Machine-learning estimates, not calculations

We ran estimated r2SCAN on Te_O bound to a nearest-neighbour O vacancy in charge state 0 in monoclinic ZrO2 and found that its rate-limiting migration barrier is 2.98 eV.

When P on Hf's site next to a vacancy of Hf in polar orthorhombic HfO2 is calculated with ML-estimated HSE06 (remark: shallow levels aren't counted), the ε(-1/-3) referenced to the valence band edge is 1.74 eV.

When the nearest-neighbour pair of an extra Cu atom between lattice sites and a single Na interstitial in diamond cubic Si [Fd-3m] is calculated with ML-predicted HSE06 (remark: shallow levels aren't counted), the transition level above valence band (+1/0) is 0.95 eV.

When the 1NN complex of N at a site normally held by O with a single Ni atom replacing Al in α-Al2O3 is calculated with ML-estimated HSE06, the binding energy (positive if they attract) (N_O(+2) + Ni_Al(+1) → N_O–Ni_Al(+3)) is 1.75 eV.

When P on the Si sublattice in the first coordination shell of one Se atom in place of a host Si atom in 3C-SiC is calculated with estimated HSE06, the reaction energy gain for P_Si(+1) + Se_Si(+1) → P_Si–Se_Si(+2) is -0.38 eV.

We ran surrogate HSE06 on a complex of one W atom in place of a host Zr atom and a single Be atom replacing Hf at nearest-neighbour separation in Hf0.5Zr0.5O2 in hafnia's polar orthorhombic form, with Hf and Zr in alternate (001) planes (remark: shallow levels aren't counted) and found that its transition level below conduction band (+2/+1) is 4.63 eV.

When a complex of beryllium at a gallium site and an Y_Ga substitution in wurtzite GaN [P63mc] is calculated with surrogate HSE06, the binding energy with the Fermi level at the valence band's top is 0.36 eV.

When C substituting for O directly beside substitutional P on the O site in beta-Ga2O3 [C2/m] is calculated with surrogate HSE06, the pair binding energy (C_O(0) + P_O(+1) → C_O–P_O(+1)) is 2.09 eV.